formula & space group & system & functional & work function [eV] \\
\hline
YZr3O & Pm-3m & (110) surface & ML-r2SCAN & 3.23 \\